Surrogate-model predictions

ML-estimated HSE06 gives a P vacancy beside substitutional Sr on the Ga sublattice in zinc-blende GaP (F-43m) (remark: shallow levels aren't counted) a transition level above valence band (0/-2) of 1.56 eV. ML-predicted HSE06 predicts that N occupying one O site paired with the Mn_Zr substitutional defect at nearest-neighbour distance in HfZrO4 (Pc) (an ordered alloy) (remark: shallow levels aren't counted) has a (-1/-2) level measured from the valence band maximum of 2.45 eV. surrogate r2SCAN gives W(i) in charge state +4 in monoclinic HfO2 an activation energy for migration of 2.69 eV. surrogate HSE06 gives Pt occupying one Si site immediately neighbouring the F_Si substitutional defect in silicon an equilibrium binding energy at mid-gap of 1.96 eV.